Properties predicted by machine learning for materials that may not exist (not calculations)

With ML-r2SCAN+rVV10, we obtain for the (2-1-11) surface of LiY6Al3Te14 (space group P3) a surface energy of 0.56 J/m2.